Estimates for ideal, clean interfaces

R-3m PtTe(0001) on Pnma Cr3C(001) by ML-predicted r2SCAN+rVV10 -> work of separation 2.52 J/m²
Ni(111)/Si-ended A15-type V3Si(111) by ML-predicted r2SCAN+rVV10 (remark: this method has passed no lab check, and failed one on pairs that react) -> work of separation 4.38 J/m²
Fm-3m ZrC(100) on R-3m KLaTe2(0001) by ML-predicted r2SCAN+rVV10 (remark: this method failed a lab check: work of separation) -> work of separation 0.25 J/m²
Fm-3m Pt(100) on I41/amd CaCrO4(101) by ML-predicted r2SCAN+rVV10 (remark: this method failed a lab check: work of separation) -> work of separation 0.82 J/m²
I4/m Nb5Se4(100) on P6_3/mmc Cr2AlC(0001) by ML-predicted r2SCAN+rVV10 -> work of separation 2.13 J/m²
P6/mmm YB2(11-20) on P6_3mc ZnO(11-20) by ML-predicted r2SCAN+rVV10 (remark: this method failed a lab check: work of separation) -> work of separation 2.55 J/m²
Al(001) on HfSiO4(101) (zircon structure) by ML-predicted r2SCAN+rVV10 (remark: this method failed a lab check: a work of adhesion's change between two substrates) -> work of separation 1.21 J/m²
Fd-3m HfW2(110) on P6_3/mmc Ho(10-10) by ML-predicted r2SCAN+rVV10 -> work of separation 3.84 J/m²
R-3m Bi2Te3(0001) on P-3m1 Nd2O2Se(0001) by ML-predicted r2SCAN+rVV10 -> work of separation 0.42 J/m²
P4_32_12 Y2Ge2O7(001) on R-3m AgInO2(01-12) by ML-predicted r2SCAN+rVV10 -> work of separation 1.13 J/m²
Im-3m Ir3Ge7(110) on I-42d ZnSnSb2(110) by ML-predicted r2SCAN+rVV10 (remark: this method failed a lab check: work of separation) -> work of separation 1.51 J/m²
P6_3/mmc Ru(0001) on Pm-3m Fe4N(110) by ML-predicted r2SCAN+rVV10 -> work of separation 4.75 J/m²
Pm-3m HfIr3(100) on Fd-3m HfW2(111) by ML-predicted r2SCAN+rVV10 -> work of separation 6.8 J/m²
R-3m PtTe(0001) on P6_3/mmc Hf(10-10) by ML-predicted r2SCAN+rVV10 -> work of separation 2.27 J/m²
C2/m CuAl(001) on Cmcm Zr3AlN(001) by ML-predicted r2SCAN+rVV10 -> work of separation 3.23 J/m²
Fm-3m YB12(110) on Cmcm CaPtO3(110) by ML-predicted r2SCAN+rVV10 (remark: this method failed a lab check: work of separation) -> work of separation 4.95 J/m²
I4/mmm In(110) on Pna2_1 CdP2(100) by ML-predicted r2SCAN+rVV10 (remark: this method failed a lab check: work of separation) -> work of separation 0.8 J/m²
Pm-3m TmAu(110) on I4/mmm HfH2(101) by ML-predicted r2SCAN+rVV10 -> work of separation 2.04 J/m²
I4/mmm In(001) on I-4 Cu2ZnGeTe4(100) by ML-predicted r2SCAN+rVV10 (remark: this method failed a lab check: work of separation) -> work of separation 0.9 J/m²
Fm-3m Al(100) on I4/mcm Pt3Ge(101) by ML-predicted r2SCAN+rVV10 -> work of separation 3.68 J/m²
Fm-3m Rh(100) on C2/c SrAl4O7(110) by ML-predicted r2SCAN+rVV10 (remark: this method failed a lab check: work of separation) -> work of separation 1.72 J/m²
Pm-3m HfRu(110) on Fm-3m InTe(100) by ML-predicted r2SCAN+rVV10 -> work of separation 2.22 J/m²
Fm-3m Ir(100) on P4_132 Nb3Al2C(100) by ML-predicted r2SCAN+rVV10 -> work of separation 5.47 J/m²
Fm-3m Al(110) on I4_1/amd MoB(001) by ML-predicted r2SCAN+rVV10 -> work of separation 2.89 J/m²